Learned estimates of DFT results for possibly hypothetical materials (not first-principles results):

- CaSr(CO3)2 (space group R-3), (01-12) surface, from the bulk band edges: ML-r²SCAN valence band maximum below the vacuum level 7.04 eV
- As2 Na4 S1 (space group R$\bar{3}$m, No. 166), vacancy-mediated S self-diffusion, ion charge: 2, path: the easiest: ML-r2SCAN+rVV10 on a learned potential's paths activation energy for migration 1.56 eV